Neural-network predictions (not simulated directly):

Calculations on K₂GeSe₂S [C2/m] with ML-r²SCAN+rVV10 yield a G of 8 GPa.

Calculations on the technetium rhodium osmium boride Tc₃Rh₂OsB₉ [R3m] with ML-r2SCAN yield a G of 191 GPa.

Calculations on Cs₄Te₃Se₂S [P1] with ML-r2SCAN yield a G of 7 GPa.

Calculations on HfTiCN [R3m] with ML-r²SCAN+rVV10 yield a G of 202 GPa.